At the ML model of a learned potential level, SiSrScON glass (26.7 at.% Si, 8.9 at.% Sr, 4.8 at.% Sc, 39.9 at.% O and 19.7 at.% N) shows a mass density of 3.23 g/cm3.